The numbers that follow are not calculations or measurements: all are machine-learned estimates of what the specified method would give. Some random noise has been added.

Density functional theory with ML-predicted r²SCAN puts the work of separation (relaxed separated slabs minus the joined interface, per unit area, with the impurity on its preferred side) for the Al(111)/B-ended ZrB₂(0001) (aluminium diboride type) stack with O at a coverage of 1/3 ML between the layers (remark: not checked against measurements) at about 1.6 J m-2.
The relaxed work of separation for a film of W(110) on TaN(110) (rock salt structure) with P at 9.8 atoms per nm² at the interface (remark: not checked against measurements), according to ML-predicted r²SCAN, is 2.7 J m-2.
Turning to the C_i defect added to a complex of one vacancy and two B on adjoining lattice sites in α-Ge, the ML-predicted HSE trap binding energy (last interstitial only, all species neutral, positive if trapped) amounts to 4.1 eV.
The short answer is that the ML-predicted HSE E_bind (positive if bound) for neutral defects for a vacancy of In next to Sr on In's site in zinc-blende InP (F-43m) is 0.74 eV.
In this work, the binding energy (neutral pair from neutral constituents, energy released on pairing) for a substitutional Cu impurity at the Ti site complexed with a substitutional Au impurity at the Ti site in antiferrodistortive TiSrO3 at the ML-predicted HSE level is about 0.42 eV.
[ML-predicted HSE] The binding energy (neutral defects, positive = bound) for the H_Ge–Ag_Ge complex in α-germanium is about 0.9 eV.
What does ML-predicted r²SCAN+rVV10 give for the relaxed interfacial work of separation of W(110) on Sr-ended SrVO₃(001) (cubic perovskite type) with 2.3e14 Cl atoms per square centimetre where the two meet (remark: this method has passed no lab check, and failed one on pairs that react)? about 0.5 J m-2.
Property: segregation energy (dopant energy at the best interface site minus that inside the semiconductor); system: substitutional Bi on the Si site at the VSi₂/Si(110) interface (remark: an idealized interface); ML-predicted r²SCAN value: -1.0 eV.
The binding energy (neutral defects, energy cost of separating the pair) that ML-predicted HSE assigns to a substitutional C impurity at the Si site next to a substitutional Cr impurity at the Ge site in zinc-blende SiGe (ordered alloy) is 1.3 eV.
This section concerns the dopant-decorated vacancy BeAs3V in diamond-cubic Ge (Fd-3m), whose cluster binding energy (isolated neutral vacancy and dopants minus the neutral cluster) in ML-predicted HSE is 5.4 eV.
Result for a substitutional Ag impurity at the Ge site adjacent to an interstitial Hf atom in zinc blende Si₀.₅Ge₀.₅ (an ordered alloy), ML-predicted HSE level, binding energy (neutral defects, positive means attraction): about 2.1 eV.
For reference, the ML-predicted r²SCAN solute segregation energy (energy with the dopant at its preferred interface site less that with it in the semiconductor) for one H atom in an interstitial position sitting between the ZrH (relaxed from COD 1540981) film and the Si(110) surface (remark: an idealized interface) is about -1.0 eV.
